A fitted model's guesses for possibly hypothetical materials (not simulated directly).

HgSn2SbAs in Imma
functional: ML-r2SCAN
E_form: 0.06 eV atom⁻¹

monolayer Sb₂Te₃/NiSi₂(110) interface
functional: ML-r2SCAN+rVV10
ideal work of separation (unrelaxed): 0.56 J/m^2

Hf10Zr15Al4Sn6Bi10 in P-31m, (10-11) surface
functional: ML-PBEsol
workfunction: 3.84 eV

Li₂ZnGeC₆ in P6̄m2, (0001) face
functional: ML-r2SCAN
workfunction: 3.57 eV

CdZnTe₂(110) with a PdCoO₂ overlayer
functional: ML-r2SCAN
interfacial energy: -1.12 J/m^2

Ga₂AsP(100) (P4̄m2) [zincblende (110)] on RbErS₂(101̄4) (R3̄m)
functional: ML-r2SCAN+rVV10
remark: this method failed a lab check
W_sep: 0.62 J/m^2

K₂Ir₂O₃(O₂)₄·4H₂O in P1̄
functional: ML-HSE06
predicted electronic band gap: 1.70 eV

interface of ZnSe with InAlP (In content 12.5%), (001) orientation, at the in-plane lattice constant of GaAs
functional: ML-HSE06+SOC
remark: this method failed a lab check
CBM of In₀.₁₂₅Al₀.₈₇₅P relative to ZnSe: -0.19 eV

Mg₃GaH₃ in Pm3̄n, (110) face
functional: an ML model of the study of adsorption in HSE06+D4 (starting from r2SCAN's structures)
energy of adsorption of nitrogen from D4-corrected HSE06: -0.33 eV

Hf₂GeN₄ in Cmmm
functional: ML-r2SCAN
E_form: -1.14 eV atom⁻¹

two-layer PdI₂O₆
functional: ML-r2SCAN+rVV10
remark: this method failed a lab check
work of separation W_sep: 0.803 J/m^2

monolayer Bi₂Te₃/Ta₂Se interface
functional: ML-r2SCAN+rVV10 with HSE06 band edges
remark: this method failed a lab check
electron injection barrier: -0.73 eV